In$_{0.5}$Ga$_{0.5}$As$_{0.9375}$Sb$_{0.0625}$/In$_{0.5625}$Ga$_{0.4375}$P$_{0.5625}$Sb$_{0.4375}$, strained to GaAs (110) by ML-HSE06 with spin–orbit coupling -> estimated band gap E$_g$ of In$_{0.5}$Ga$_{0.5}$As$_{0.9375}$Sb$_{0.0625}$ 0.64 eV
Al0.75Ga0.25As/In0.4375Ga0.5625P on Ge(110) by ML-HSE06 with spin–orbit coupling -> estimated band gap E$_g$ of Al$_{0.75}$Ga$_{0.25}$As 1.93 eV